Estimated by a model fitted to DFT

Task: estimate the ML-predicted r2SCAN+rVV10 result for FePt (001) on Na₂S (110) (remark: this method failed a lab check: work of separation).
Answer: work of separation per unit area 1.45 J/m^2

Task: estimate the ML-predicted r2SCAN+rVV10 result for Pm-3m YPd3(100) on I4/mmm Bi2O2Se(103) (remark: this method failed a lab check: work of separation).
Answer: work of separation per unit area 2.15 J/m^2

Q: What does ML-predicted r2SCAN+rVV10 give for Ca (100) on cubic HfO₂ (110) (remark: this method failed a lab check: work of separation)?
A: The work of separation per unit area is 1.69 J/m^2.

Q: What does ML-predicted r2SCAN+rVV10 give for RhTe (10-11) on PdSi (111)?
A: The work of separation per unit area is 2.73 J/m^2.

Task: estimate the ML-predicted r2SCAN+rVV10 result for Tl (0001) on top of TiO2-terminated BaTiO₃ (001) (remark: this method failed a lab check: a work of adhesion's change between two substrates).
Answer: interface separation energy 0.72 J/m^2

Task: estimate the ML-predicted r2SCAN+rVV10 result for YGe₃ (010) on YPtSb (110) (remark: this method failed a lab check: work of separation).
Answer: work of separation per unit area 1.89 J/m^2

Q: What does ML-predicted r2SCAN+rVV10 give for CrGeTe₃ (0001) on LaOF (101)?
A: The work of separation per unit area is 0.43 J/m^2.

Q: What does ML-predicted r2SCAN+rVV10 give for Pnnm InS(100) on Fm-3m CsF(100)?
A: The work of separation per unit area is 0.15 J/m^2.

Task: estimate the ML-predicted r2SCAN+rVV10 result for TiSe₂ (0001) on CaSe (100) (remark: this method failed a lab check: work of separation).
Answer: work of separation per unit area 0.38 J/m^2

Q: What does ML-predicted r2SCAN+rVV10 give for Nb₅N₆ (10-12) on NbGe₂ (10-10)?
A: The work of separation per unit area is 3.03 J/m^2.

Task: estimate the ML-predicted r2SCAN+rVV10 result for CuTe (001) on Cu₂MgSiS₄ (010) (remark: this method failed a lab check: work of separation).
Answer: work of separation per unit area 0.27 J/m^2

Q: What does ML-predicted r2SCAN+rVV10 give for Fm-3m HoTe(100) on R-3m Ba2PCl(10-14) (remark: this method failed a lab check: work of separation)?
A: The work of separation per unit area is 0.67 J/m^2.

Task: estimate the ML-predicted r2SCAN+rVV10 result for P6422 TaSi2(0001) on P63/mmc C(0001).
Answer: work of separation per unit area 0.44 J/m^2

Q: What does ML-predicted r2SCAN+rVV10 give for I4/mcm Hf2Ge(101) on I-4 Ni3P(110)?
A: The work of separation per unit area is 3.29 J/m^2.

Task: estimate the ML-predicted r2SCAN+rVV10 result for Fd-3m NdPt2(110) on P63/mmc Os(0001).
Answer: work of separation per unit area 3.87 J/m^2

Q: What does ML-predicted r2SCAN+rVV10 give for Hf (0001) on top of Ti-terminated Ti₅Si₃ (10−11) (remark: this method has passed no lab check, and failed one on pairs that react)?
A: The interface separation energy is 3.73 J/m^2.

Task: estimate the ML-predicted r2SCAN+rVV10 result for Pb (100) on CuAlS₂ (101) (remark: this method failed a lab check: work of separation).
Answer: work of separation per unit area 0.56 J/m^2

Q: What does ML-predicted r2SCAN+rVV10 give for hexagonal ZnS (10-10) [4H polytype] on TlBiS₂ (01-12)?
A: The work of separation per unit area is 0.61 J/m^2.

Task: estimate the ML-predicted r2SCAN+rVV10 result for ZrRu (110) on RuSi (110) (remark: this method failed a lab check: work of separation).
Answer: work of separation per unit area 4.69 J/m^2

Task: estimate the ML-predicted r2SCAN+rVV10 result for Pm-3m BaZrO3(100) on F-43m NbFeSb(100).
Answer: work of separation per unit area 1.57 J/m^2

Task: estimate the ML-predicted r2SCAN+rVV10 result for Ta₂O₅ (100) on WSe₂ (0001).
Answer: work of separation per unit area 0.41 J/m^2

Task: estimate the ML-predicted r2SCAN+rVV10 result for P-3m1 SnS2(0001) on P63/m Sr3GaN3(0001).
Answer: work of separation per unit area 0.59 J/m^2

Q: What does ML-predicted r2SCAN+rVV10 give for Pd (111) on CuAl₂ (211)?
A: The work of separation per unit area is 4.42 J/m^2.

Q: What does ML-predicted r2SCAN+rVV10 give for Ti₅Se₄ (110) on SrTiN₂ (001) (remark: this method failed a lab check: work of separation)?
A: The work of separation per unit area is 0.64 J/m^2.